According to ML-HSE06, a-LaScSiOx (La:Sc:Si = 53:27:20) (remark: a learned potential made the glass) has a predicted band gap including tail states of 5.27 eV. According to ML-r2SCAN+D3, a-Ge–Si–S (18 at.% Ge, 59 at.% Si and 23 at.% S) (remark: a learned potential made the glass) has a predicted bandgap energy with band tails omitted of 1.62 eV. According to ML-r2SCAN+D3, a-Ge–As–Te–Se (11 at.% Ge, 25 at.% As, 58 at.% Te and 6 at.% Se) (remark: a learned potential made the glass) has a predicted bandgap energy with band tails omitted of 1.05 eV. At the ML-HSE06 level, a-Ge–Si–Sb–Te (13 at.% Ge, 5 at.% Si, 21 at.% Sb and 61 at.% Te) (remark: a learned potential made the glass) shows a predicted bandgap energy with band tails omitted of 1.30 eV. According to ML-r²SCAN, amorphous La51Si34Hf10Y5 oxide (remark: a learned potential made the glass) has a predicted band gap including tail states of 4.43 eV. According to ML-r²SCAN, a-Si-La-Ta-O-N (cation ratio Si:La:Ta = 36:34:30, N/(N+O) = 0.4) (remark: a learned potential made the glass) has a predicted band gap including tail states of 2.83 eV. According to ML-HSE06, amorphous Ge21Si12Te39Se28 (remark: a learned potential made the glass) has a predicted bandgap energy with band tails omitted of 1.64 eV. At the ML-HSE06 level, a-SiMgOx (Si:Mg = 55:45) (remark: a learned potential made the glass) shows a predicted band gap including tail states of 5.43 eV.